Calculated results with some random noise added

- 4H-CSi (No. 186), pair made of a native carbon interstitial and an aluminum dopant on a silicon site: approximate HSE06 association energy for Al_{Si}¹⁻ + C_{i}²⁺ → (Al_{Si}–C_{i})¹⁺ (energy cost of separating the pair) 1.7 eV
- wurtzite GaN (No. 186), pair made of a zinc dopant on a gallium site and an iron dopant on a gallium site: approximate HSE06 association energy for EF at the VBM (energy cost of separating the pair) 0.66 eV
- β-Ga2O3 (C2/m), Fe on Ga's site next to Ge on Ga's site: approximate HSE06 association energy for neutral defects (energy cost of separating the pair) 1.15 eV
- diamond cubic Si (Fd-3m), Al on Si's site next to Au on Si's site: approximate HSE06 association energy for Al_{Si}¹⁻ + Au_{Si}¹⁺ → (Al_{Si}–Au_{Si})⁰ (energy cost of separating the pair) 1.3 eV
- baddeleyite-type HfO2, pair made of a titanium dopant on a hafnium site and a sulfur dopant on an oxygen site: approximate HSE06 association energy for S_{O}⁴⁺ + Ti_{Hf}⁰ → (S_{O}–Ti_{Hf})⁴⁺ (energy cost of separating the pair) 1.16 eV
- bixbyite In2O3 (No. 206), pair made of a gallium dopant on an indium site and an aluminum dopant on an indium site: approximate HSE06 association energy for Al_{In}¹⁺ + Ga_{In}⁰ → (Al_{In}–Ga_{In})¹⁺ (energy cost of separating the pair) 0.61 eV
- wurtzite AlN (No. 186), pair made of a zirconium dopant on an aluminum site and a sulfur dopant on a nitrogen site: approximate HSE06 association energy for S_{N}¹⁺ + Zr_{Al}¹⁺ → (S_{N}–Zr_{Al})²⁺ (energy cost of separating the pair) -0.63 eV
- monoclinic O2Zr (No. 14), pair made of a titanium dopant on a zirconium site and a nitrogen dopant on an oxygen site: approximate HSE06 association energy for EF at the CBM (energy cost of separating the pair) -0.42 eV
- alpha-Al2O3 (No. 167), pair made of a zirconium dopant on an aluminum site and an yttrium dopant on an aluminum site: approximate HSE06 association energy for Y_{Al}⁰ + Zr_{Al}¹⁻ → (Y_{Al}–Zr_{Al})¹⁻ (energy cost of separating the pair) 1 eV
- hexagonal La2O3 (No. 164), pair made of a native oxygen interstitial and a silicon dopant on a lanthanum site: approximate HSE06 (remark: the host may rearrange around Si_La–O_i(-3)) association energy for Si_{La}¹⁻ + O_{i}²⁻ → (Si_{La}–O_{i})³⁻ (energy cost of separating the pair) 0.26 eV